Crystal, Symmetry, Method, Conduction-electron spin splitting [meV]
Ca₃CdCl₈, "R3̄m, No. 166", ML-r2SCAN with spin–orbit coupling, 0.0
Na₂SnSeO₆, "Pnn2, No. 34", ML-r2SCAN with spin–orbit coupling, 0.0
half-Heusler LiMgAs, -, ML-r2SCAN with spin–orbit coupling, 0.0
Ba₂Sr₂As₂S, "I4/mmm, No. 139", ML-r2SCAN with spin–orbit coupling, 0.0
LiDyVN₃, "Cmcm, No. 63", ML-r2SCAN with spin–orbit coupling, 0.0
Si₁₅Bi₆N₁₄O₁₇, "I222, No. 23", ML-r2SCAN with spin–orbit coupling, 32.0
CaVO₂(PO₄), "P2₁/c, No. 14", ML-r2SCAN with spin–orbit coupling, 0.0
Si10H15P3O8, P1, ML-r2SCAN with spin–orbit coupling, 0.0
Al₄Zn₉Se₇S₈, "Cm, No. 8", ML-r2SCAN with spin–orbit coupling, 0.0
LaMoO₄Br, "P3, No. 143", ML-r2SCAN with spin–orbit coupling, 0.7
lanthanum rhodate, "P2₁/c, No. 14", ML-r2SCAN with spin–orbit coupling, 0.0
SnAsPO₅F₄, "Cm, No. 8", ML-r2SCAN with spin–orbit coupling, 0.0
CsNaGe₂, "P2₁/c, No. 14", ML-r2SCAN with spin–orbit coupling, 0.0
Rb2AgAuBr6, I4/mmm, ML-r2SCAN with spin–orbit coupling, 0.0
Ca₂SeCl₂, "R3̄m, No. 166", ML-r2SCAN with spin–orbit coupling, 0.0
BiInSe, "P2₁/m, No. 11", ML-r2SCAN with spin–orbit coupling, 0.0
Pb₂(PO₄)I, "P2₁/c, No. 14", ML-r2SCAN with spin–orbit coupling, 0.0
Pd(BrO₃)₂, "Pbca, No. 61", ML-r2SCAN with spin–orbit coupling, 0.0
NbOsSb, "F4̄3m, No. 216", ML-r2SCAN with spin–orbit coupling, 0.0
Po₃GeS₄, "Pm, No. 6", ML-r2SCAN with spin–orbit coupling, 132.3
KNaTeS₂, "P6₃/m, No. 176", ML-r2SCAN with spin–orbit coupling, 0.0
Ag₅I₄Cl, "R3m, No. 160", ML-r2SCAN with spin–orbit coupling, 0.0
Ba₈Bi₁₅SbO₄₈, "P312, No. 149", ML-r2SCAN with spin–orbit coupling, 0.0
Ra₃CaVGaS₄O₄, "C2/m, No. 12", ML-r2SCAN with spin–orbit coupling, 0.0
CsAgTe₂, "C2/m, No. 12", ML-r2SCAN with spin–orbit coupling, 0.0
LaBiGeO₅, "Pbca, No. 61", ML-r2SCAN with spin–orbit coupling, 0.0
NaTlSeSO8, Immm, ML-r2SCAN with spin–orbit coupling, 0.0
LiTiRhGe, "F4̄3m, No. 216", ML-r2SCAN with spin–orbit coupling, 0.1
FrVH₂Cl₈, "P1̄, No. 2", ML-r2SCAN with spin–orbit coupling, 0.0
LiBe₂PH₂, "P2₁/m, No. 11", ML-r2SCAN with spin–orbit coupling, 0.0
MgSb, "P2₁/c, No. 14", ML-r2SCAN with spin–orbit coupling, 0.0
CsHLa₂O₄, "Pna2₁, No. 33", ML-r2SCAN with spin–orbit coupling, 0.0